Estimates for ideal, clean interfaces

[ML-r2SCAN+rVV10] hexagonal YSi2 (11-20)/β-Co (100) junction: interface separation energy = 3.4 J m-2
[ML-r2SCAN+rVV10] tetragonal TiAl3 (101)/monoclinic Nb2Se (001) junction: interface separation energy = 1.9 J m-2
[ML-r2SCAN+rVV10] Fm-3m TaN(100) on Pm-3m LaPb3(100): interface separation energy = 1.3 J m-2
[ML-r2SCAN+rVV10] F-43m CdS(110) on R-3m SrZrN2(10-14): interface separation energy = 0.8 J m-2
[ML-r2SCAN+rVV10] Fm-3m ThN(100) on P63/mcm Ti5Si3(10-10): interface separation energy = 3 J m-2
[ML-r2SCAN+rVV10] hexagonal close-packed Lu (10-11)/cubic Si (111) junction (remark: this method failed a lab check: work of separation): interface separation energy = 3.5 J m-2
[ML-r2SCAN+rVV10] Pbcn FeAl3Si2(001) on P4/nmm LaSF(001) (remark: this method failed a lab check: work of separation): interface separation energy = 1 J m-2
[ML-r2SCAN+rVV10] rhombohedral KYS2 (10-14)/orthorhombic InS (010) junction: interface separation energy = 0.9 J m-2
[ML-r2SCAN+rVV10] Fm-3m Al(100) on I222 Ag2BaSnS4(100) (remark: this method failed a lab check: work of separation): interface separation energy = 0.9 J m-2
[ML-r2SCAN+rVV10] body-centered cubic K (110)/cubic Mg2Si (110) junction (remark: this method failed a lab check: work of separation): interface separation energy = 0.7 J m-2
[ML-r2SCAN+rVV10] Fm-3m MgS(100) on R-3c Cr2O3(01-12): interface separation energy = 1.8 J m-2
[ML-r2SCAN+rVV10] α-NaFeO2-type KBiS2 (10-14)/rhombohedral RbErS2 (10-14) junction: interface separation energy = 0.9 J m-2